Neural-network predictions for materials that may not exist (not first-principles results).

MnAu₂Sn₃ (P4̄m2, #115) / ML-DFT (r2SCAN) / bulk resistivity at room temperature 22 μΩ-cm
dinickel boride (I4/mcm, #140) / ML-DFT (PBEsol) / bulk resistivity at room temperature 8 μΩ-cm